A fitted model's guesses for real and hypothetical materials.

ML-HSE06 predicts that ScLaCaSrO₅ in Pmm2, #25 has an ion-clamped dielectric constant of 3.8.
ML-r²SCAN and r²SCAN+rVV10 gives PdRb₄P₂Se₈ in R3̄, #148 an ion-clamped dielectric constant of 5.1.